Surrogate-model predictions (not simulated directly):

Compound & Space group & System & Theory & Remark & Result \\
\hline
non-crystalline germanium-arsenic-selenium-sulfur (21 at.% Ge, 36 at.% As, 15 at.% Se and 28 at.% S) & - & - & ML-r²SCAN+rVV10 & a learned potential made the glass & ΔE$_f$ -0.1 eV atom⁻¹ \\
Be$_6$SiHgTe$_3$Se$_4$ & P$\bar{1}$, #2 & - & ML-r²SCAN+rVV10 & - & predicted electronic band gap 1.2 eV \\
CaS$_4$ & P4$_1$2$_1$2, #92 & O$_\text{S}$ defect, defect formation energy minimized over growth conditions & ML-r²SCAN with HSE06 band edges & further charges may be stable & defect formation enthalpy with the Fermi energy at midgap 1.4 eV \\
Mg$_2$HgZnS$_4$ & I$\bar{4}$2m, #121 & Ca$_\text{Mg}$ defect & ML-r²SCAN+rVV10 with HSE06 band edges & further charges may be stable & (+/0) donor level above the valence band 0.2 eV \\
Cu(001) on top of BaWO$_4$(101) (scheelite structure) & - & - & ML-r²SCAN+rVV10 with HSE06 band edges & - & E$_c$ − E$_F$ at the interface 2.4 eV \\
Y2TiSe5 & Cmcm & - & ML-r²SCAN & - & isotopically pure average lattice thermal conductivity at 300 K (r2SCAN, BTE) 1.9 W/(m K) \\
junction between Al$_{0.25}$Ga$_{0.75}$As$_{0.1875}$P$_{0.8125}$ and In$_{0.3125}$Al$_{0.6875}$As$_{0.3125}$P$_{0.6875}$, strained to GaAs (001) & - & - & ML-HSE06 with spin–orbit coupling & this method failed a lab check & VBM of Al$_{0.25}$Ga$_{0.75}$As$_{0.1875}$P$_{0.8125}$ relative to In$_{0.3125}$Al$_{0.6875}$As$_{0.3125}$P$_{0.6875}$ 0.3 eV \\
non-crystalline iron-boron-phosphorus (57 at.% Fe, 23 at.% B and 20 at.% P) & - & - & ML-r²SCAN & a learned potential made the glass & density 6.5 g/cm³ \\
junction between Al$_x$Ga$_{1-x}$P (x = 0.0625) and In$_x$Ga$_{1-x}$P (x = 0.1875), strained to GaAs (001) & - & - & ML-HSE06 with spin–orbit coupling & this method failed a lab check & CBM of In$_{0.1875}$Ga$_{0.8125}$P relative to Al$_{0.0625}$Ga$_{0.9375}$P 0.2 eV \\
AuSrCa2Rh & Pm & - & ML-r²SCAN & - & Drude plasma frequency 2.7 eV \\
Mg$_3$TiO$_2$(BO$_3$)$_2$ & R$\bar{3}$m, #166 & temp. 300 K & ML-r²SCAN & - & κ$_L$ (isotopically pure) 13 W/(m K) \\
Ti$_3$Ta$_{22}$Pd$_5$(001) surface & P4, #75 & - & ML-RPBE & - & OH adsorption energy (RPBE) -1.1 eV \\